Surrogate-model predictions

With ML-predicted r²SCAN+rVV10, we obtain for the BaTe₃(001) (P4̄2₁m)/Bi₂GeO₅(100) (Cmc2₁) interface an interfacial work of separation of 0.6 J/m2.

Calculations on the Co(0001) (P6₃/mmc)/BaCu₂Se₂(100) (Pnma) interface with ML-predicted r²SCAN+rVV10 (remark: this method failed a lab check: work of separation) yield an interfacial work of separation of 2.13 J/m2.